Estimated by a model fitted to DFT

compound	method	work of separation [J/m²]
P6/mmm LaCu2(0001) on Pm-3m FeRh(100)	surrogate r2SCAN+rVV10	3.62